Machine-learning estimates, not calculations

SrRuO3(010)/MnSe(100)
functional: surrogate r2SCAN+rVV10
remark: this method failed a lab check: work of separation
work of separation (WoS): 1.98 J/m²